Machine-learning estimates, not calculations

film of hexagonal Pr (0001) on hexagonal MnTe (101̄2) by ML-estimated r²SCAN+rVV10 (remark: this method failed a lab check: work of separation) -> work of separation 1.5 J/m²
film of orthorhombic Sn₂S₃ (001) on trigonal CaCd₂As₂ (0001) by ML-estimated r²SCAN+rVV10 -> work of separation 0.4 J/m²
film of cubic ZrRh₃ (110) on orthorhombic Pd₃B (001) by ML-estimated r²SCAN+rVV10 -> work of separation 4 J/m²
F-43m AlP(110) on Pbcn CaNb2O6(010) by ML-estimated r²SCAN+rVV10 -> work of separation 1.4 J/m²